Properties predicted by machine learning (not first-principles results)

formula  symmetry  method  volume-normalised absorption cross-section of a small spherical particle in water over 400–700 nm [μm²/μm³]
Am$_2$Zr$_2$O$_5$S$_2$  I4/mmm  ML-DFT-r2SCAN  2.14